# ML estimates (not first-principles results)

According to ML-r2SCAN, quasi-harmonic to first order, NbMoB2 (space group Pmc21) has an average linear CTE at 300 K (r2SCAN) of 5.5 ppm/K. According to ML-r2SCAN with HSE06 band edges, Si (111) covered by TaSn2, with Pt segregated at the interface (remark: this method failed a lab check) has an n-SBH of 0.64 eV. At the ML-r²SCAN level, a-(B2O3)0.639(SiO2)0.18(MgO)0.18 (remark: a learned potential made the glass) shows a static dielectric constant ε0 of 4.10. At the ML-r2SCAN+rVV10 with HSE06 band edges level, Fm-3m ZrO2(111) on P42/mmc PtS(112), fit 2 shows a valence-band offset (ZrO2 minus PtS) of -2.54 eV. At the ML-r²SCAN level, ThHfCSeN3 (space group P21/m, No. 11) (300 K) shows an isotopically pure κph of 3.7 W/(m K). At the ML-r²SCAN level, CuIr4Mg5 (space group P4/mmm, No. 123) shows a shear modulus of 67 GPa. At the ML-r2SCAN+rVV10 level, the BaSO4 (100)/CuZn (110) interface (remark: this method failed a lab check) shows an interface separation energy of 0.42 J/m2. According to ML-r2SCAN+rVV10, the (010) surface of AlI3 (space group Pmmn) has an ionization potential (IP) of 6.35 eV. At the ML-r2SCAN+rVV10 with HSE06 band edges level, Ta3B2 (100) (P4/mbm) deposited on Bi2Te3 (0001) (R-3m) (remark: this method failed a lab check) shows an n-SBH of -0.47 eV. According to ML-r2SCAN with hybrid band edges, amorphous ZrBeO3 on 3C-SiC (remark: a learned potential made the glass; this method failed a lab check) has a conduction-band offset (ZrBeO3 minus 3C-SiC) of 2.44 eV. According to ML-r²SCAN, CdTa2O6 (space group P321) has an εs of 44.3. According to ML-r2SCAN+rVV10 with HSE06 band edges, a film of Tb2O2Te (103) (I4/mmm) on SrO (100) (Fm-3m) (remark: 4f levels left out) has a valence-band offset (Tb2O2Te minus SrO) of 2.34 eV. At the ML-r²SCAN level, Al8Ag4Ca (space group I4/mmm, No. 139) shows a predicted E_gap of 0.00 eV. At the ML-r²SCAN level, SrC4O4·3H2O (space group P-1, No. 2) shows an effective mass (holes) of 6.6 mₑ. At the ML-r²SCAN level, ZnTe (110) covered by PdCu shows an interface energy per unit area of 0.50 J/m2. At the ML-r2SCAN+rVV10 level, a-(SiO2)0.39(TiO2)0.32(ZnO)0.29 (remark: a learned potential made the glass) shows a Young's modulus of 82 GPa. According to ML-r²SCAN, Ir4Pd3Ni(001) surface (space group I4/mmm, No. 139) has a meta-GGA (r2SCAN) adsorption energy for *H of -0.43 eV. At the ML-r²SCAN level, CaYZrBiO6 (space group C2) shows an εs of 24.1. According to ML-RPBE, the (10-11) surface of Au3In (space group P63/mmc) has a RPBE-calculated oxygen adsorption energy ΔE_O* of 1.86 eV. At the ML-RPBE level, the (100) face of sodium tetratitanate (Na2Ti4O9) (space group P-1, No. 2) shows a RPBE-calculated hydrogen adsorption energy ΔE_H* of 0.60 eV. According to ML-r2SCAN+rVV10, SnGaAg3O5(102) surface (space group I4mm, No. 107) has a WF of 5.48 eV. According to ML-r2SCAN with HSE06 band edges, β-Ga2O3 (001) covered by Pd5B2 (remark: this method failed a lab check) has an n-SBH of 0.63 eV. According to ML-HSE, C13H9N3O6Cr2 (space group P-1, No. 2) has a predicted E_gap of 3.37 eV. At the ML-r2SCAN with HSE06's shift level, a-Zn0.72P0.28O0.568N0.568 (remark: a learned potential made the glass; this method failed a lab check) shows a predicted Tauc gap of 2.95 eV.